Estimates, from a fitted model

For each compound: ML-estimated direct energy gap [electron volts]; ML-estimated band gap [eV]
GaSbSe is 1.68 1.3
Na$_{3}$InTe$_{3}$ is 2.04 2.0
Fe$_{2}$Ge$_{0.99}$Si$_{0.01}$O$_{5}$ (C2/c, No. 15) is 2.72 2.5
Zn$_{3}$AsN is 1.05 0.8
SrZnSe$_{2}$ is 2.78 2.6
Te$_{10}$TlSn$_{6}$ is 0.42 0.36
BiS$_{0.93}$Se$_{0.07}$I is 1.60 1.5
AlSi is 1.49 0.79
BaTmLiSe$_{3}$ is 2.83 2.7
Cs$_{2}$AgBiCl$_{1.88}$I$_{4.12}$ is 2.29 2.1
TmGaO$_{3}$ is 5.57 4.9
TlBiSe$_{3}$ is 0.74 0.66
Na2MnC2 is 1.62 1.4
LaSBr is 3.76 3.7
sodium hafnate (Na$_{2}$HfO$_{3}$) is 5.96 5.8
antimony sulfochloride (SbSCl) is 2.41 2.3